Estimates for ideal, clean interfaces

Within surrogate r²SCAN+rVV10, rhombohedral CaCN2(01-12) with a hexagonal Hf(0001) overlayer (remark: this method failed a lab check: work of separation) is found to have an interfacial work of separation of 1.38 J/m². Within surrogate r²SCAN+rVV10, orthorhombic Ir3Si4(100) with a cubic Ir(110) overlayer is found to have an interfacial work of separation of 5.26 J/m². cubic TiCoSb(110) with a hexagonal Ti3Se4(10-10) overlayer was studied in surrogate r²SCAN+rVV10 (remark: this method failed a lab check: work of separation), where its interfacial work of separation equals 1.53 J/m². Within surrogate r²SCAN+rVV10, Fm-3m NbN(100) on P-3m1 CaMg2As2(0001) (remark: this method failed a lab check: work of separation) is found to have an interfacial work of separation of 1.04 J/m². orthorhombic ScGe(010) with a hexagonal Ti5Si3(10-11) overlayer was studied in surrogate r²SCAN+rVV10, where its interfacial work of separation equals 2.7 J/m². tetragonal MnO2(110) with a cubic CoSi(110) overlayer was studied in surrogate r²SCAN+rVV10 (remark: this method failed a lab check: work of separation), where its interfacial work of separation equals 2.06 J/m². Within surrogate r²SCAN+rVV10, F-43m YPtSb(110) on R-3c GaF3(01-12) is found to have an interfacial work of separation of 0.85 J/m². Within surrogate r²SCAN+rVV10, cubic KCl(110) with a tetragonal Hf3Ge2(110) overlayer (remark: this method failed a lab check: work of separation) is found to have an interfacial work of separation of 0.61 J/m². cubic CsF(110) with a hexagonal TaSi2(10-10) overlayer was studied in surrogate r²SCAN+rVV10 (remark: this method failed a lab check: work of separation), where its interfacial work of separation equals 1.26 J/m². P42/mnm Ti2N(210) on C2/m Al2O3(100) was studied in surrogate r²SCAN+rVV10 (remark: this method failed a lab check: work of separation), where its interfacial work of separation equals 1.67 J/m². Within surrogate r²SCAN+rVV10, TiN(001) on O-ended PtCoO2(0001) (delafossite structure) (remark: this method has passed no lab check, and failed one on pairs that react) is found to have an interfacial work of separation of 3.53 J/m². tetragonal WB(001) with a hexagonal Pt2Ge(10-10) overlayer was studied in surrogate r²SCAN+rVV10, where its interfacial work of separation equals 3.5 J/m². C15 YRh2(110) with a B2 VTc(100) overlayer was studied in surrogate r²SCAN+rVV10, where its interfacial work of separation equals 4.82 J/m². Within surrogate r²SCAN+rVV10, tetragonal Y2BiO2(103) with a hexagonal WC(10-11) overlayer is found to have an interfacial work of separation of 2.13 J/m². F-43m GaSb(100) on I-42d CuAlTe2(001) was studied in surrogate r²SCAN+rVV10, where its interfacial work of separation equals 1.59 J/m². C15 YPt2(100) with a D022 NbGa3(101) overlayer was studied in surrogate r²SCAN+rVV10, where its interfacial work of separation equals 3.08 J/m². Within surrogate r²SCAN+rVV10, cubic Co2MnSi(111) with an α-Ga(001) overlayer is found to have an interfacial work of separation of 3.59 J/m². tetragonal Ba2OTe(001) with a triclinic HfZrO4(001) [baddeleyite (001)] overlayer was studied in surrogate r²SCAN+rVV10, where its interfacial work of separation equals 0.88 J/m². Within surrogate r²SCAN+rVV10, tetragonal MoSi2(001) with an orthorhombic Co2Si(100) overlayer is found to have an interfacial work of separation of 5.1 J/m². tetragonal ZnSnP2(110) with a cubic ZrIr3(100) overlayer was studied in surrogate r²SCAN+rVV10 (remark: this method failed a lab check: work of separation), where its interfacial work of separation equals 3.8 J/m². Within surrogate r²SCAN+rVV10, hexagonal MoSe2(0001) with a trigonal Mg4Ta2O9(0001) overlayer is found to have an interfacial work of separation of 0.47 J/m². Within surrogate r²SCAN+rVV10, orthorhombic SrCaSn(100) with an α-CdP2(010) overlayer is found to have an interfacial work of separation of 1.66 J/m². Within surrogate r²SCAN+rVV10, cubic Li3Sb(111) with a tetragonal Ca4As2O(101) overlayer is found to have an interfacial work of separation of 1.02 J/m². Within surrogate r²SCAN+rVV10, Fd-3m YPt2(111) on I4/m Ti4O5(001) is found to have an interfacial work of separation of 2.64 J/m².